Learned estimates of DFT results for known or invented materials (not calculations):

| Compound | Symmetry | System | Theory | Valence band maximum below the vacuum level [eV] |
|---|---|---|---|---|
| Ba2Ca3MgBe6Te12 | I-4 | (110) surface, from the bulk band edges | ML-HSE | 5.14 |